Estimated by a model fitted to DFT

Calculations on interstitial Be next to interstitial O in HfO2 in Pca21 with ML-estimated HSE06 yield a binding energy Eb ((Be_{i}–O_{i})[4−] from Be_{i}[2−] + O_{i}[2−], positive if bound) of 0.15 eV.
Calculations on barium diffusing interstitially in orthorhombic YF3 (2+ charge state) with estimated r2SCAN yield a migration barrier of 1.62 eV.
With ML-r2SCAN, we obtain for silver diffusing interstitially in Ge (neutral charge state) a migration barrier of 0.26 eV.
With ML-predicted HSE06, we obtain for In on Ga's site next to interstitial O in zinc-blende GaP in F-43m a binding energy Eb (Fermi energy at the conduction band edge, positive if bound) of -0.04 eV.
With estimated HSE06, we obtain for the iron–rhenium complex (Fe_{Hf}–Re_{Zr}) in monoclinic HfZrO4 in Pc (chemically ordered alloy) a binding energy Eb (Fermi level at the host's own trapped hole's level, positive if bound) of -0.27 eV.
With estimated HSE06, we obtain for the manganese–rhenium complex (Mn_{Ga}–Re_{Ga}) in monoclinic InGaZnO4 in P2/m (chemically ordered alloy) a binding energy Eb (Fermi energy at mid-gap, positive if bound) of 0.24 eV.
With ML-estimated HSE06, we obtain for the antimony–copper complex (Sb_{Al}–Cu_{i}) in theta-Al2O3 a binding energy Eb ((Sb_{Al}–Cu_{i})[+] from Sb_{Al}[0] + Cu_{i}[+], positive if bound) of 0.58 eV.
With ML-predicted HSE06, we obtain for the vacancy–copper complex (V_{Ga}–Cu_{i}) in GaN a binding energy Eb ((V_{Ga}–Cu_{i})[−] from V_{Ga}[2−] + Cu_{i}[+], positive if bound) of 3.94 eV.
Calculations on the cadmium–titanium complex (Cd_{Ga}–Ti_{Ga}) in β-Ga2O3 with ML-estimated HSE06 (remark: shallow levels aren't counted) yield a transition level ε(2+/+) measured down from the CBM of 3.95 eV.
With estimated HSE06, we obtain for the vacancy–chlorine complex (V_{S}–Cl_{i}) in 2H-MoS2 in P63/mmc a binding energy Eb (Fermi energy at mid-gap, positive if bound) of 2.02 eV.
With surrogate r2SCAN, we obtain for beryllium diffusing interstitially in CdTe (neutral charge state) a migration barrier of 0.64 eV.
Calculations on the magnesium–cobalt complex (Mg_{Si}–Co_{i}) in Si with ML-predicted HSE06 yield a binding energy Eb ((Mg_{Si}–Co_{i})[−] from Mg_{Si}[2−] + Co_{i}[+], positive if bound) of 1.31 eV.
With ML-predicted HSE06, we obtain for the tellurium–hydrogen complex (Te_{As}–H_{i}) in zinc-blende BAs a binding energy Eb ((Te_{As}–H_{i})[0] from Te_{As}[+] + H_{i}[−], positive if bound) of 0.92 eV.
With surrogate HSE06, we obtain for the gallium–magnesium complex (Ga_{Sn}–Mg_{Sn}) in rutile SnO2 in P42/mnm (remark: shallow levels aren't counted) a transition level ε(2−/3−) measured down from the CBM of 0.82 eV.
Calculations on the silver–silicon complex (Ag_{Al}–Si_{Al}) in AlN with estimated HSE06 (remark: shallow levels aren't counted) yield a transition level ε(0/−) measured down from the CBM of 3.8 eV.
Calculations on an oxygen vacancy complexed with vanadium in an interstitial position in rutile TiO2 with surrogate HSE06 yield a binding energy Eb ((V_{O}–vanadium_{i})[0] from V_{O}[0] + vanadium_{i}[0], positive if bound) of 0.62 eV.
Calculations on gallium diffusing interstitially in ZnSe (3+ charge state) with ML-predicted HSE06 yield a migration barrier of 1.3 eV.
Calculations on manganese diffusing interstitially in rhombohedral LaAlO3 (2+ charge state) with ML-predicted r2SCAN yield a migration barrier of 1.4 eV.
Calculations on the chlorine–potassium complex (Cl_{S}–K_{W}) in 2H-WS2 in P63/mmc with estimated HSE06 yield a binding energy Eb ((Cl_{S}–K_{W})[0] from Cl_{S}[+] + K_{W}[−], positive if bound) of 1.59 eV.
Calculations on the tin–tin complex (Sn_{W}–Sn_{W}) in 2H-WSe2 with ML-estimated HSE06 yield a binding energy Eb ((Sn_{W}–Sn_{W})[2−] from Sn_{W}[−] + Sn_{W}[−], positive if bound) of -0.11 eV.
Calculations on the phosphorus–zinc complex (P_{O}–Zn_{Zr}) in monoclinic ZrO2 with estimated HSE06 yield a binding energy Eb (Fermi energy at mid-gap, positive if bound) of 2.88 eV.
With ML-HSE06, we obtain for Al on C's site next to As on C's site in 3C-SiC in F-43m a binding energy Eb ((Al_{C}–As_{C})[+] from Al_{C}[0] + As_{C}[+], positive if bound) of 0.18 eV.
With ML-estimated HSE06, we obtain for the lanthanum–copper complex (La_{Zr}–Cu_{i}) in tetragonal ZrSiO4 in I41/amd (remark: shallow levels aren't counted) a transition level ε(2+/+) measured down from the CBM of 5.87 eV.
Calculations on tin diffusing interstitially in zinc-blende ZnS (1+ charge state) with ML-predicted r2SCAN yield a migration barrier of 0.74 eV.